melt-quenched amorphous LiSiTeSe (atomic ratio Li:Si:Te:Se = 41:21:25:13) was studied in ML-r2SCAN meta-GGA (remark: a learned potential made the glass), where its static relative permittivity equals 11.7.